Within ML-r2SCAN meta-GGA, Li2Ca7LaAuN5 (#25) is found to have an estimated bandgap energy of 0.00 eV.
KTlIn2TeSe3 (#4) was studied in ML-r²SCAN+rVV10, where its shear modulus μ equals 11.6 GPa.
Within ML-r²SCAN+rVV10 with HSE06 band edges, cubic GaAs (100) on orthorhombic SiS2 (010) is found to have a hole barrier from the film into the substrate of 2.83 eV.
InIrO4 (#109) was studied in ML-r2SCAN meta-GGA, where its shear modulus μ equals 73 GPa.